Estimates for ideal, clean interfaces

{"compound": "P6/mmm NbAu2(10-11) on Fd-3m Mg2GeO4(110)", "method": "ML-predicted r2SCAN+rVV10", "remark": "this method failed a lab check: work of separation", "work of separation [J/m²]": 2.01}
{"compound": "rutile-type IrO₂(110)/tetragonal Sn(110) interface", "method": "ML-predicted r2SCAN+rVV10", "work of separation [J/m²]": 2.16}
{"compound": "hexagonal Ru(10-11)/cubic HfB₁₂(111) interface", "method": "ML-predicted r2SCAN+rVV10", "work of separation [J/m²]": 5.96}
{"compound": "tetragonal Ta₂Si(101)/hexagonal Mg(0001) interface", "method": "ML-predicted r2SCAN+rVV10", "work of separation [J/m²]": 2.37}
{"compound": "rhombohedral PdCoO₂(01-15)/foordite SnNb₂O₆(100) interface", "method": "ML-predicted r2SCAN+rVV10", "remark": "this method failed a lab check: work of separation", "work of separation [J/m²]": 1.02}
{"compound": "L12-ordered CuAu₃(110)/monoclinic LaTaO₄(100) interface", "method": "ML-predicted r2SCAN+rVV10", "remark": "this method failed a lab check: work of separation", "work of separation [J/m²]": 1.08}
{"compound": "Pm-3n V3Si(100) on Pm-3m PrHg(111)", "method": "ML-predicted r2SCAN+rVV10", "work of separation [J/m²]": 2.65}
{"compound": "hexagonal Hf₃Al₃C₅(0001)/tetragonal CoGa₃(111) interface", "method": "ML-predicted r2SCAN+rVV10", "work of separation [J/m²]": 2.51}
{"compound": "tetragonal BaTe₃(100)/rhombohedral NaErS₂(0001) interface", "method": "ML-predicted r2SCAN+rVV10", "work of separation [J/m²]": 0.33}
{"compound": "cubic CoSi₂(110)/tetragonal MoSi₂(001) interface", "method": "ML-predicted r2SCAN+rVV10", "work of separation [J/m²]": 2.96}
{"compound": "Cmcm NiB(010) on P-421m BaS3(100)", "method": "ML-predicted r2SCAN+rVV10", "remark": "this method failed a lab check: work of separation", "work of separation [J/m²]": 1.01}
{"compound": "Fm-3m Rh(100) on I4/mcm KN3(112)", "method": "ML-predicted r2SCAN+rVV10", "remark": "this method failed a lab check: work of separation", "work of separation [J/m²]": 0.82}
{"compound": "Fm-3m Co2MnGa(100) on P-3m1 Co2AlSi2(01-11)", "method": "ML-predicted r2SCAN+rVV10", "work of separation [J/m²]": 4.06}
{"compound": "cubic HfW₂(111)/hexagonal Ta₅N₆(0001) interface", "method": "ML-predicted r2SCAN+rVV10", "work of separation [J/m²]": 5.21}
{"compound": "La(001)/molybdenum disilicide-type WSi₂(110) stack", "method": "ML-predicted r2SCAN+rVV10", "remark": "this method has passed no lab check, and failed one on pairs that react", "work of separation [J/m²]": 2.71}
{"compound": "Im-3m Nb(110) on P-3m1 TiTe2(0001)", "method": "ML-predicted r2SCAN+rVV10", "work of separation [J/m²]": 1.87}